Q: What does ML-r2SCAN give for amorphous SiO2/HfO2 with an oxide layer of 50% Lu and 50% Tm (remark: a learned potential made the glass; this method failed a lab check; the HfO2 is largely crystalline)?
A: The threshold shift is -0.24 V.

Task: estimate the ML-r2SCAN result for Ga3Fe5O12 [P1, #1] (temperature: 300).
Answer: mean lattice thermal conductivity with one isotope of each element at 300 K by the Boltzmann equation in r2SCAN 10 W/(m K)

Q: What does ML-r2SCAN give for SrPdAs (210) [Pnma, #62]?
A: The work function is 3.3 eV.

Task: estimate the ML-r2SCAN result for RaLa2H8 [Immm, #71].
Answer: energy of formation -0.6 eV per atom

Task: estimate the ML-RPBE result for Br3Pt (221) [Pm-3m, #221].
Answer: work function 5.6 eV

Q: What does ML-r2SCAN give for Sr(ClO3)2·H2O [C2/c, #15]?
A: The mean electron mass is 2.5 electron masses.

Task: estimate the ML model of the study of adsorption in HSE06+D4 (starting from r2SCAN's structures) result for Ta3AlC4 (101) [Immm, #71].
Answer: adsorption energy of O by HSE06+D4 -1.0 eV

Q: What does ML-r2SCAN give for CuGa3O6 [P-1, #2]?
A: The static permittivity is 13.

Task: estimate the ML-r2SCAN result for InGaAs2(001) with a VIr overlayer.
Answer: interface energy 1.2 J/m²

Task: estimate the ML-HSE06+SOC result for the Al0.6875In0.3125P–Ge0.5625Si0.4375 heterointerface on a (110) Si substrate (remark: this method failed a lab check).
Answer: hole barrier from the first layer into the second -1.0 eV

Q: What does ML-r2SCAN give for Zr2Ga2Al [Cmc2_1, #36]?
A: The estimated band gap is 0.0 eV.

Q: What does ML-r2SCAN+rVV10 give for orthorhombic ScGe(111) on top of cubic PbSe(100), fit 4 (remark: this method failed a lab check)?
A: The work of separation is 0.8 J/m².

Q: What does ML-r2SCAN+rVV10 give for amorphous Si50B41Zn9 oxide (remark: a learned potential made the glass)?
A: The formation energy is -2.7 eV/atom.

Q: What does ML-r2SCAN give for Ca3Pt2RhSn3 [P-62m]?
A: The energy of formation is -0.9 eV per atom.

Q: What does ML-r2SCAN give for the (110) surface plane of PdS (palladium monosulfide) [P4_2/mbc, #135]?
A: The surface energy is 0.9 J/m².

Q: What does ML-HSE06 give for the (100) surface of BiCuCaS3 [P21/m] (from the bulk band edges)?
A: The ionization potential is 4.8 eV.

Q: What does ML-r2SCAN give for BaIn2O4 [Fd-3m, #227]?
A: The estimated band gap is 2.2 eV.

Task: estimate the ML-r2SCAN result for Pt3Ir on amorphous HfO2 (remark: a learned potential made the glass; this method failed a lab check).
Answer: effective work function 5.1 eV

Task: estimate the ML-r2SCAN result for Hf3Zr/a-HfSiO4 (remark: a learned potential made the glass; this method failed a lab check).
Answer: effective work function 3.9 eV

Q: What does ML-r2SCAN give for WSi12As6 [R-3]?
A: The plasma frequency is 1.5 eV.

Task: estimate the ML-r2SCAN with HSE06 band edges result for a Zn(i) center in CaZn2N2 [P-3m1, #164] (remark: further charges may be stable).
Answer: transition level above valence band (+1/0) 1.8 eV

Task: estimate the ML-HSE06 result for Cu on Te's site in Cu2Fe2TeSe3 [C2] (remark: further charges may be stable).
Answer: transition level above valence band (+1/0) 0.5 eV

Task: estimate the ML-HSE06+SOC result for the GaP–In0.125Al0.1875Ga0.6875As heterointerface on a (110) AlAs0.25Sb0.75 substrate (remark: this method failed a lab check).
Answer: electron barrier from the first layer into the second 0.0 eV

Task: estimate the ML-r2SCAN result for Sr8Mg18HgO27 (0001) [R-3m, #166].
Answer: ionization potential 4.1 eV

Task: estimate the ML-r2SCAN result for MgHfO2 [P6_3/mmc, #194].
Answer: mean electron mass 0.8 electron masses

Task: estimate the ML-r2SCAN+rVV10 result for rock-salt InTe(100) on top of cubic LaAlO3(100) (remark: this method failed a lab check).
Answer: work of separation 0.8 J/m²

Q: What does an ML model of a dielectric-dependent hybrid+SOC give for β-Al1.25In0.25Ga0.5O3/β-Al0.75In0.25GaO3 on β-Al1.25Ga0.75O3(−201) (remark: this method failed a lab check)?
A: The hole barrier from the first layer into the second is -0.2 eV.

Task: estimate the ML-r2SCAN+rVV10 result for Bi(0001) bonded to Sr-terminated orthorhombic perovskite-type SrHfO3(010) (remark: this method failed a lab check).
Answer: work of separation 0.4 J/m²

Q: What does ML-r2SCAN+rVV10 give for Cs2RbGe2Br7 [C2/m, #12]?
A: The estimated band gap is 1.3 eV.

Q: What does ML-r2SCAN give for V12RhSi3 [Pmmm, #47]?
A: The plasma frequency is 2.4 eV.

Q: What does ML-r2SCAN give for amorphous 34.2In2O3·34.9SiO2·30.9GeO2 (remark: a learned potential made the glass)?
A: The static dielectric constant is 11.

Q: What does ML-r2SCAN+rVV10 with HSE06 band edges give for the bcc Ta(100)/cubic RbCl(100) interface (remark: this method failed a lab check)?
A: The electron barrier is 0.8 eV.